Machine-learning estimates, not calculations

ML-HSE predicts that the N-Ca pair (N<sub>i</sub>–Ca<sub>Mg</sub>) in rock-salt MgO has a pairing energy (energy released on pairing) for neutral defects of 0.16 eV.
ML-estimated HSE gives the Fe-B pair (Fe<sub>i</sub>–B<sub>Si</sub>) in 4H-SiC a pairing energy (energy released on pairing) for neutral defects of 3.26 eV.
ML-predicted HSE predicts that the Ni-O pair (Ni<sub>i</sub>–O<sub>C</sub>) in diamond (C) has a pairing energy (energy released on pairing) for O<sub>C</sub>[0] + Ni<sub>i</sub>[+] → (O<sub>C</sub>–Ni<sub>i</sub>)[+] of 2.35 eV.
estimated HSE gives the Cu-P pair (Cu<sub>i</sub>–P<sub>Si</sub>) in quartz (SiO<sub>2</sub>) (P3<sub>2</sub>21, #154) a pairing energy (energy released on pairing) for P<sub>Si</sub>[+] + Cu<sub>i</sub>[+] → (P<sub>Si</sub>–Cu<sub>i</sub>)[2+] of -1.29 eV.
ML-predicted HSE gives the Lu-Fe pair (Lu<sub>Hf</sub>–Fe<sub>Hf</sub>) in polar orthorhombic HfO<sub>2</sub> (Pca2<sub>1</sub>, #29) a pairing energy (energy released on pairing) for Fe<sub>Hf</sub>[-] + Lu<sub>Hf</sub>[-] → (Fe<sub>Hf</sub>–Lu<sub>Hf</sub>)[2-] of -0.09 eV.
estimated HSE predicts that Sb on Ga's site next to interstitial Co in zinc-blende GaAs (F-43m) (remark: shallow levels aren't counted) has a charge-state transition level (3+/2+) under the CBM of 0.33 eV.
ML-estimated HSE gives the Zn-La pair (Zn<sub>Ga</sub>–La<sub>Ga</sub>) in zinc-blende GaP a pairing energy (energy released on pairing) for E<sub>F</sub> at the CBM of 0.06 eV.
ML-predicted HSE predicts that Nb on Al's site next to interstitial H in α-Al2O3 (R-3c) has a pairing energy (energy released on pairing) for neutral defects of 2.51 eV.
ML-estimated HSE gives vanadium at an interstitial site adjacent to a Sn-for-Al substitution in 2H-AlN (remark: shallow levels aren't counted) a charge-state transition level (4+/3+) referenced to the VBM of 1.05 eV.
ML-predicted r²SCAN gives diffusion of interstitial Pd in monoclinic ZrO<sub>2</sub> (net charge +4) a migration barrier of 3.5 eV.
ML-HSE predicts that the P-Ga pair (P<sub>Hf</sub>–Ga<sub>Hf</sub>) in HfZrO<sub>4</sub> (Pc, #7) (alloy in an ordered configuration) has a pairing energy (energy released on pairing) for Ga<sub>Hf</sub>[0] + P<sub>Hf</sub>[+] → (Ga<sub>Hf</sub>–P<sub>Hf</sub>)[+] of 0.56 eV.
ML-r²SCAN gives diffusion of Ga-site Ti via Ga vacancies in zinc-blende GaSb (net charge 0) a migration barrier of 1.7 eV.
ML-estimated r²SCAN predicts that diffusion of interstitial Al in bulk 2H-MoS<sub>2</sub> (singly negative) has a migration barrier of 1.32 eV.
ML-predicted HSE gives the Si-Ga pair (Si<sub>O</sub>–Ga<sub>Zn</sub>) in B4 ZnO a pairing energy (energy released on pairing) for neutral defects of 0.24 eV.
ML-predicted HSE predicts that the N-Cu pair (N<sub>i</sub>–Cu<sub>i</sub>) in diamond cubic Si (remark: shallow levels aren't counted) has a charge-state transition level (2+/+) referenced to the VBM of 0.01 eV.
surrogate HSE predicts that the Sn-K pair (Sn<sub>Ge</sub>–K<sub>Ge</sub>) in zinc-blende SiGe (alloy in an ordered configuration) has a pairing energy (energy released on pairing) for K<sub>Ge</sub>[-] + Sn<sub>Ge</sub>[0] → (K<sub>Ge</sub>–Sn<sub>Ge</sub>)[-] of 0.25 eV.
ML-estimated HSE gives the Zn-Si pair (Zn<sub>Ga</sub>–Si<sub>O</sub>) in monoclinic Ga<sub>2</sub>O<sub>3</sub> a pairing energy (energy released on pairing) for Si<sub>O</sub>[-] + Zn<sub>Ga</sub>[-] → (Si<sub>O</sub>–Zn<sub>Ga</sub>)[2-] of -0.32 eV.
ML-HSE predicts that the Y-Si pair (Y<sub>Si</sub>–Si<sub>N</sub>) in beta-Si<sub>3</sub>N<sub>4</sub> has a pairing energy (energy released on pairing) for Si<sub>N</sub>[+] + Y<sub>Si</sub>[-] → (Si<sub>N</sub>–Y<sub>Si</sub>)[0] of 0.72 eV.
ML-predicted HSE gives the Cr-F pair (Cr<sub>i</sub>–F<sub>N</sub>) in wurtzite GaN a pairing energy (energy released on pairing) for F<sub>N</sub>[0] + Cr<sub>i</sub>[+] → (F<sub>N</sub>–Cr<sub>i</sub>)[+] of 0.98 eV.
estimated HSE predicts that the O-S pair (O<sub>i</sub>–S<sub>O</sub>) in bromellite (BeO) has a pairing energy (energy released on pairing) for S<sub>O</sub>[2+] + O<sub>i</sub>[0] → (S<sub>O</sub>–O<sub>i</sub>)[2+] of 2.72 eV.
estimated HSE predicts that diffusion of interstitial Ca in cuprite Cu<sub>2</sub>O (doubly positive) has a migration barrier of 0.34 eV.
ML-estimated HSE gives Ca on Sn's site next to Ga on Sn's site in rutile SnO2 (P42/mnm) a pairing energy (energy released on pairing) for E<sub>F</sub> at midgap of 0.03 eV.
surrogate HSE predicts that the C-Se pair (C<sub>i</sub>–Se<sub>O</sub>) in alpha-quartz GeO<sub>2</sub> (remark: shallow levels aren't counted) has a charge-state transition level (+/0) referenced to the VBM of 3.19 eV.
surrogate HSE gives Cd migration by the interstitial mechanism in BN (P63/mmc) (hexagonal, charge +2) a migration barrier of 0.33 eV.
ML-HSE gives the Nb-C pair (Nb<sub>Si</sub>–C<sub>Si</sub>) in HfSiO<sub>4</sub> (I4<sub>1</sub>/amd, #141) a pairing energy (energy released on pairing) for C<sub>Si</sub>[0] + Nb<sub>Si</sub>[-] → (C<sub>Si</sub>–Nb<sub>Si</sub>)[-] of 0.83 eV.
ML-estimated HSE predicts that diffusion of interstitial Se in rhombohedral LiTaO<sub>3</sub> (net charge +4) has a migration barrier of 2.24 eV.
ML-predicted r²SCAN predicts that diffusion of Y-site La via Y vacancies in rhombohedral YOF (triply negative) has a migration barrier of 3.11 eV.
estimated HSE gives the Ni-Li pair (Ni<sub>i</sub>–Li<sub>Sc</sub>) in cubic Sc<sub>2</sub>O<sub>3</sub> (Ia-3, #206) (remark: shallow levels aren't counted) a charge-state transition level (+/0) referenced to the VBM of 1.45 eV.
ML-predicted HSE gives the vacancy-C pair (V<sub>Al</sub>–C<sub>La</sub>) in rhombohedral LaAlO<sub>3</sub> a pairing energy (energy released on pairing) for neutral defects of 4.03 eV.
surrogate HSE gives Zr on La's site next to interstitial Li in hexagonal La2O3 (P-3m1) a pairing energy (energy released on pairing) for Zr<sub>La</sub>[+] + Li<sub>i</sub>[+] → (Zr<sub>La</sub>–Li<sub>i</sub>)[2+] of 0.28 eV.
ML-HSE predicts that diffusion of interstitial N in zinc-blende InP (singly negative) has a migration barrier of 1.68 eV.